Estimates, from a fitted model

# ML-estimated volume per atom [Å³]; ML-estimated thermal conductivity λ [W m⁻¹ K⁻¹]; ML-estimated Debye temperature [K]; ML-estimated formation enthalpy [eV/atom]; ML-estimated melting point [K]
R-3 Y6Ba8OF32 15.56, 2.28, 321, -4.30, 1400
Sc6AgSe2 21.1, 4.36, 301, -0.93, 1700
NdH2SeO5F 12.02, 1.40, 337, -1.96, 880
P4/mmm Hg2Co 18.98, 19.9, 174, 0.09, 850
VLaMoO7 14.37, 2.06, 325, -2.65, 1400
YTl0.8In0.2 26.6, 17.0, 170, -0.53, 1400
CsGaAgF6 16.18, 1.42, 238, -2.45, 860
Dy3SbH4NCl15 23.4, 0.62, 183, -1.53, 580
I41/a CaAu2S4 21.4, 1.35, 203, -0.66, 1000
LiH3N5O3 9.91, 1.53, 325, -0.39, 380
IrNi2 12.08, 64, 404, 0.00, 1800
InHSeO5 12.49, 2.96, 321, -1.23, 970
K4Zr5Te2Se14 28.4, 0.98, 190, -1.33, 1200
Si3Ru7 13.11, 10.8, 426, -0.37, 2000
Pbca As3HRu2O8 13.14, 3.28, 297, -1.22, 860
KMnS4 24.7, 1.74, 228, -0.80, 840